Rough figures, taken from calculations and perturbed at random

{"compound": "polar orthorhombic HfO2", "system": "substitutional Al on the Hf sublattice next to a N_O substitution", "method": "approximate HSE06", "+1/-1 level, VBM-referenced [eV]": 2.86}